Estimates from a network trained on simulations for known or invented materials (not simulated directly).

Formula & Functional & Remark & Work of separation [J/m²] \\
\hline
ZrRh₃(111) grown on Ba(0001) (P6₃/mmc) & ML-r2SCAN+rVV10 & this method failed a lab check & 2.34 \\
P-4m2 AlGaAs2(100) [zincblende (110)] on C2/m Al2O3(100) & ML-r2SCAN+rVV10 & this method failed a lab check & 0.35 \\
Nb₄AlC₃(0001) grown on AuBr(001), lattice match 2 & ML-r2SCAN+rVV10 & this method failed a lab check & 1.87 \\
Cmcm HfGe2(021) on Pnma Mg2SiO4(100) & ML-r2SCAN+rVV10 & this method failed a lab check & 0.77 \\
Imm2 Cu2SnTe3(010) on P63/mmc MoSe2(0001) & ML-r2SCAN+rVV10 & this method failed a lab check & 0.21 \\
BaPdS₂(110) grown on AgAlS₂(103) & ML-r2SCAN+rVV10 & this method failed a lab check & 0.73 \\
Ta(100) grown on Nb₃Sn(111) & ML-r2SCAN+rVV10 & this method failed a lab check & 4.54 \\
InTe(110) grown on Cs₂TeBr₆(100) & ML-r2SCAN+rVV10 & this method failed a lab check & 0.18 \\
I-42d MgSiAs2(100) on I4/mmm Ca4Bi2O(001) & ML-r2SCAN+rVV10 & this method failed a lab check & 0.76 \\
InGaO₃(11-20) grown on Cu(100), lattice match 3 & ML-r2SCAN+rVV10 & this method failed a lab check & 1.71 \\
Rh(100) grown on La₂Hf₂O₇(110) & ML-r2SCAN+rVV10 & this method failed a lab check & 1.09 \\
Mo₂GaC(0001) grown on TbN(100), lattice match 2 & ML-r2SCAN+rVV10 & this method failed a lab check & 2.45 \\
tetragonal BaTiO₃(110) grown on CdSnAs₂(100), lattice match 3 & ML-r2SCAN+rVV10 & this method failed a lab check & 0.63 \\
bcc W(110) grown on YPt₂(111) & ML-r2SCAN+rVV10 & this method failed a lab check & 4.27 \\
Ba₂In₂O₅(100) grown on Ba₂ZrO₄(001) & ML-r2SCAN+rVV10 & this method failed a lab check & 1.44 \\
ScAlN₂(100) [wurtzite (11-20)] grown on CuBSe₂(110) & ML-r2SCAN+rVV10 & this method failed a lab check & 1.18 \\
Ca₂Sn(001) grown on Ca₂GeO₄(100) & ML-r2SCAN+rVV10 & this method failed a lab check & 1.26 \\
Al(100) grown on NdN(100) & ML-r2SCAN+rVV10 & this method failed a lab check & 1.52 \\
Fm-3m SrF2(110) on P42/mnm GeO2(100) & ML-r2SCAN+rVV10 & this method failed a lab check & 0.44 \\
TiH₂(101) grown on Te₂O₅(100) & ML-r2SCAN+rVV10 & this method failed a lab check & 3.23 \\
ZnTe(100) grown on Ba₂ZnN₂(001) & ML-r2SCAN+rVV10 & this method failed a lab check & 1.10 \\
Ta₃N₅(001) grown on AlInP₂(100) [zincblende (110)] & ML-r2SCAN+rVV10 & this method failed a lab check & 1.27 \\
F-43m ZnSe(100) on C2/c SrSiO3(11-1) & ML-r2SCAN+rVV10 & this method failed a lab check & 0.67 \\
SrHfO₃(001) grown on PdS(001) & ML-r2SCAN+rVV10 & this method failed a lab check & 1.12 \\